- CaGa2O4 (Pnma): ML-r²SCANh formation energy from the elements -2.5 eV atom⁻¹
- LaMnIrSi$_{2}$ (I-4m2): ML-r²SCAN formation energy from the elements -0.9 eV atom⁻¹
- PdCrSe$_{3}$ (P-31m): ML-HSE06+D3 formation energy from the elements -0.5 eV atom⁻¹
- CaBiMgO2(AsO4) (Pnma): ML-r²SCAN formation energy from the elements -2.2 eV atom⁻¹